{"formula": "MgBa4Si2As6", "sg": "Fddd", "xc": "ML-DFT (r2SCAN)", "remark": "without LO-TO splitting", "highest phonon wavenumber at q = 0 (without LO–TO splitting) [cm^-1]": 411}
{"formula": "Sn4NiIn3Sr2", "sg": "P-4m2", "xc": "ML-DFT (r2SCAN)", "formation energy per atom [eV atom⁻¹]": -0.3}
{"formula": "Hg2BeSiAsPSe2", "sg": "Pmm2", "xc": "ML-hybrid DFT (HSE06)", "estimated band-gap energy [eV]": 0.9}
{"formula": "amorphous SiO2/HfO2 interface modified by an oxide layer of 50 at.% Nb and 50 at.% Sr on a cation basis", "xc": "ML-DFT (r2SCAN)", "remark": "a learned potential made the glass; this method failed a lab check; the HfO2 is largely crystalline", "gate threshold voltage shift [V]": -0.68}
{"formula": "Sn2Mg2K3F11", "sg": "Cc", "xc": "ML-r2SCAN+U", "average electron effective mass [m_e]": 1.4}
{"formula": "Pu4Si8Ir7Ru", "sg": "P63/mmc", "xc": "ML-DFT (r2SCAN)", "estimated band-gap energy [eV]": 0.0}
{"formula": "YPd3 on an InGaAs2(001) substrate", "xc": "ML-r2SCAN with HSE06 band edges", "remark": "this method failed a lab check", "electron barrier height [eV]": -0.1}
{"formula": "SnPd6Si2(0001) surface", "sg": "P-6", "xc": "ML-RPBE", "RPBE ΔE_ads(*O) [eV]": 0.9}